Values estimated by a neural network for real and hypothetical materials

| compound | theory | remark | density [g/cm³] |
|---|---|---|---|
| a-Se₆₀In₂₈Si₁₂ | ML-r2SCAN+rVV10 | a learned potential made the glass | 4.8 |
| amorphous Fe59P15Ti26 | ML-r²SCAN | a learned potential made the glass | 6.4 |
| amorphous Al30In28Sn24Zn18 oxide | ML-r2SCAN+rVV10 | a learned potential made the glass | 5.6 |
| amorphous Ta82Zr8Si7Pd3 oxide | ML-r2SCAN+rVV10 | a learned potential made the glass | 7.0 |
| amorphous Ta₂O₅/La₂O₃-doped HfO₂ (5.9 mol% Ta₂O₅ and 1.6 mol% La₂O₃) | ML-r2SCAN+rVV10 | a learned potential made the glass | 9.3 |
| a-Te₆₆Sb₁₈Ge₁₆ | ML-r2SCAN+rVV10 | a learned potential made the glass | 5.7 |
| a-Si₀.₆₉Mg₀.₂₄Ti₀.₀₇O₁.₅₈N₀.₁₂ | ML-r2SCAN+rVV10 | a learned potential made the glass | 2.6 |
| a-Se₃₅Sb₃₀Sn₂₉P₆ | ML-r2SCAN+rVV10 | a learned potential made the glass | 5.6 |
| amorphous Y62Mo38 oxynitride with 37% N | ML-r2SCAN+rVV10 | a learned potential made the glass | 5.5 |
| Fe₆₉Ni₁₈Cu₁₃ metallic glass | ML-r²SCAN | a learned potential made the glass | 8.0 |
| a-Te₀.₆Al₀.₄O₁.₄₂N₀.₂₅ | ML-r2SCAN+rVV10 | a learned potential made the glass | 4.8 |
| amorphous Fe64Zr18Ta9Si9 | ML-r²SCAN | a learned potential made the glass | 8.2 |